Surrogate-model predictions

| Crystal | Symmetry | System | Method | Result |
|---|---|---|---|---|
| polar orthorhombic HfO2 | Pca21 | nearest-neighbour configuration of B occupying one Hf site and B occupying one Hf site | estimated HSE06 | fixed-charge binding energy for B_Hf(-1) + B_Hf(-1) → B_Hf–B_Hf(-2) 0.55 eV |
| bulk hexagonal BN | - | Ag_B-Cd_B pair | ML-estimated HSE06 | neutral-state association energy 1.32 eV |
| wurtzite GaN | - | La substituting for Ga next to a F atom at an interstitial site | ML-predicted HSE06 | binding energy associated with La_Ga(0) + F_i(0) → La_Ga–F_i(0) 0.85 eV |
| silicon | - | Se_Si-F_i pair | surrogate HSE06 | association energy for Se_Si(+1) + F_i(-1) → Se_Si–F_i(0) 1.09 eV |
| 4H-SiC | - | Be_Si-Zn_C pair | ML-estimated HSE06 | energy released by the reaction Be_Si(-1) + Zn_C(+1) → Be_Si–Zn_C(0) 2.82 eV |
| monoclinic ZrO2 | P21/c | selenium at an oxygen site next to an Y_Zr substitution | surrogate HSE06 | binding energy for all-neutral constituents 1.4 eV |
| wurtzite AlN | P63mc | nearest-neighbor pair of interstitial hydrogen and interstitial carbon | estimated HSE06 | binding energy for C_i(0) + H_i(-1) → C_i–H_i(-1) 2.15 eV |
| corundum (Al2O3) | - | complex of Li at a site normally held by Al and one Zr atom in place of a host Al atom at nearest-neighbour separation | ML-HSE06 | complex binding energy, Li_Al(+1) + Zr_Al(+1) → Li_Al–Zr_Al(+2) 0.08 eV |